Surrogate-model predictions

{"formula": "wurtzite GaN", "sg": "#186", "case": "Li_Ga-Y_Ga complex", "xc": "ML-HSE", "remark": "shallow levels aren't counted", "transition level ε(-1/-2) measured from the VBM [eV]": 1.25}
{"formula": "monoclinic ZrO2", "sg": "#14", "case": "Mn_Zr-Ta_Zr complex", "xc": "ML-estimated HSE", "remark": "shallow levels aren't counted", "transition level ε(0/-1) measured from the VBM [eV]": 2.62}
{"formula": "monoclinic HfZrO4", "sg": "#7", "case": "As_O-N_O complex, ordered alloy structure", "xc": "ML-predicted HSE", "remark": "shallow levels aren't counted", "transition level ε(+6/+4) measured from the VBM [eV]": 1.35}
{"formula": "β-Ga2O3", "case": "Ga_i-Ga_i complex", "xc": "ML-estimated HSE", "remark": "shallow levels aren't counted", "transition level ε(+6/+4) measured from the VBM [eV]": 2.83}
{"formula": "4H-SiC", "sg": "#186", "case": "Si_C-Vac_Si complex", "xc": "ML-estimated HSE", "remark": "shallow levels aren't counted", "transition level ε(+3/+2) measured from the VBM [eV]": 0.02}
{"formula": "m-HfO2", "case": "Li_Hf-Mg_Hf complex", "xc": "ML-predicted HSE", "remark": "shallow levels aren't counted", "transition level ε(-1/-3) measured from the VBM [eV]": 1.72}
{"formula": "wurtzite AlN", "case": "Ca_Al-Mn_Al complex", "xc": "ML-estimated HSE", "remark": "shallow levels aren't counted", "transition level ε(0/-1) measured from the VBM [eV]": 1.86}
{"formula": "theta-Al2O3", "case": "Ti_Al-Cu_i complex", "xc": "ML-predicted HSE", "remark": "shallow levels aren't counted", "transition level ε(+3/+2) measured from the VBM [eV]": 1.45}
{"formula": "cubic diamond (C)", "case": "Sb_C-C_i complex", "xc": "ML-HSE", "remark": "shallow levels aren't counted", "transition level ε(+2/+1) measured from the VBM [eV]": 0.09}